Estimated by a model fitted to DFT

Crystal; Symmetry; Case; Theory; Result
wurtzite GaN; P63mc; Se on N's site next to interstitial Cl; surrogate HSE06; pairing energy ((Se(N)–Cl(i))^{••} formed from Se(N)^{•} + Cl(i)^{•}, energy cost of separating the pair) -0.56 eV
baddeleyite (ZrO2); -; barium–nickel defect pair (Ba(Zr)–Ni(i)); ML-HSE06; pairing energy ((Ba(Zr)–Ni(i))^{••} formed from Ba(Zr)^{×} + Ni(i)^{••}, energy cost of separating the pair) 0.53 eV
polar orthorhombic HfO2; Pca21; vacancy–lithium defect pair (v(O)–Li(i)); ML-predicted HSE06; pairing energy ((v(O)–Li(i))′′′ formed from v(O)′′ + Li(i)′, energy cost of separating the pair) 1.13 eV
diamond-cubic Ge; Fd-3m; bismuth–potassium defect pair (Bi(Ge)–K(i)); surrogate HSE06; pairing energy ((Bi(Ge)–K(i))^{×} formed from Bi(Ge)^{•} + K(i)^{•} + 2 e⁻, energy cost of separating the pair) 0.02 eV